Machine-learning estimates for materials that may not exist

ML-r²SCAN run on CeY10Ag2B8Ir5 in P4/mmm, no. 123 finished: Drude plasma frequency = 2.47 eV